README: all listed values are machine-learned estimates of what the stated method would give and should not be cited as calculations or measurements. Some random noise has been added.

The table lists the surrogate r2SCAN best-site segregation energy (interface minus semiconductor interior) for substitutional Ge on the Si site at the interface of amorphous Ga2O3 on Si(001) (remark: an idealized interface; a learned potential made the glass) as 0.3 eV.
Surrogate r2SCAN predicts the best-site segregation energy for the amorphous Ho0.7Si0.3O1.41N0.16/Ge(001) heterointerface hosting interstitial Cl (remark: an idealized interface; a learned potential made the glass) to be -2.40 eV.
For the minimum segregation energy (interface minus semiconductor interior, at the most favourable site) of the Mn_i defect at the plane of contact between Pt2Sn3 (relaxed from COD 1522860) and Si(111) (remark: an idealized interface), surrogate r2SCAN yields -1.77 eV.
Density functional theory with surrogate r2SCAN puts the segregation energy (dopant energy at the best interface site minus that inside the semiconductor) for the Ta interstitial at the interface that Ge(001) forms with amorphous La2O3 (remark: an idealized interface; a learned potential made the glass) at -6.7 eV.
Applied to an interstitial Cu atom placed at the Hf5Ge3-on-Si(111) interface (remark: an idealized interface), surrogate r2SCAN gives the solute segregation energy (energy with the dopant at its preferred interface site less that with it in the semiconductor) as about -1.9 eV.
In the case of Al on the Si sublattice placed at the ZrSi2-on-SiGe(110) interface (remark: an idealized interface), the dopant segregation energy (positive if the dopant prefers the semiconductor interior to every interface site) from surrogate r2SCAN is about -0.8 eV.
Based on surrogate r2SCAN, the segregation energy per atom (most stable interface position minus a position inside the semiconductor) for an interface between Ba and SiGe(110) containing a single Au interstitial (remark: an idealized interface) is estimated at -3.96 eV.
For the interfacial segregation energy (energy at the preferred interface site, taking the semiconductor interior as zero) of an extra Na atom between lattice sites where TiB2 (AlB2 type) meets Si(111) (remark: an idealized interface), surrogate r2SCAN yields -0.8 eV.
In the surrogate r2SCAN description of interstitial Na at the interface that Si(001) forms with Y5Ge3 (remark: an idealized interface), the interface segregation energy is about -0.2 eV.
Note on S occupying one Ge site at the Ga/Ge(001) interface (remark: an idealized interface): bulk-to-interface transfer energy (dopant energy at the best interface site minus that in the semiconductor) with surrogate r2SCAN is about -2.3 eV.
In this work, the energy of segregation (dopant at the optimal interface site minus dopant in the semiconductor) for the NiP (relaxed from COD 1537574)/Si(110) heterointerface hosting an extra Na atom between lattice sites (remark: an idealized interface) at the surrogate r2SCAN level is about -2.1 eV.
Question: For interstitial N at the interface that Si(001) forms with YGe (CrB type) (remark: an idealized interface), what is the dopant segregation energy in surrogate r2SCAN? Answer: about -2.53 eV.
If surrogate r2SCAN is used for Al occupying one Si site at an interface site in the ScSi/Si(111) stack (remark: an idealized interface), the resulting bulk-to-interface transfer energy (dopant energy at the best interface site minus that in the semiconductor) is -1.59 eV.
This section concerns interstitial Ru at the amorphous Ga0.7La0.3O1.5/Si(001) interface (remark: an idealized interface; a learned potential made the glass), whose dopant segregation energy (best interface site relative to the semiconductor interior, negative if the interface is preferred) in surrogate r2SCAN is -0.5 eV.
